Learned estimates of DFT results for real and hypothetical materials:

[ML-r2SCAN+rVV10] tetragonal BaRb4Te3 [P4/mmm], (100) slab, from the bulk band edges: ionization potential = 3.58 eV
[ML-r²SCAN] GdB2 on an InAlP2(001) substrate: interfacial energy = -0.23 J/m2
[ML-r2SCAN+U] orthorhombic Li3NiMnGaMo2O8 [C222]: ΔEf = -2.00 eV/atom
[ML-r²SCAN] melt-quenched amorphous Al2O3-SiO2-HfO2 (44.9 mol% Al2O3 and 8.7 mol% HfO2, balance SiO2) (remark: a learned potential made the glass): static dielectric constant ε0 = 7.30
[ML-r2SCAN and r2SCAN+rVV10] monoclinic C8H5Cl2NO [P21/c]: static dielectric constant κ = 4.13
[ML-r2SCAN with HSE06 band edges] monoclinic Ge2SiO6 [C2/c], Au(Ge) defect (remark: further charges may be stable): (−1/0) charge transition level above the VBM = 3.13 eV
[an ML model of a dielectric-dependent hybrid + spin-orbit coupling] β-Al0.25In0.5Ga1.25O3/β-Ga2O3 interface grown on β-Al0.5Ga1.5O3(010) (remark: this method failed a lab check): valence-band offset (first layer minus the second layer) = 0.20 eV
[ML-r²SCAN] In2SiTe [Pmm2]: B0 = 44.0 GPa